Estimates for ideal, clean interfaces

Within ML-predicted r2SCAN+rVV10, Ce(111) on LiF(110) (rock salt structure) (remark: this method failed a lab check: a work of adhesion's change between two substrates) is found to have a work of separation of 0.77 J/m².

V$_3$Si(100) (Pm$\bar{3}$n) on top of Ca$_4$P$_2$O(001) (I4/mmm) was studied in ML-predicted r2SCAN+rVV10 (remark: this method failed a lab check: work of separation), where its work of separation equals 2.25 J/m².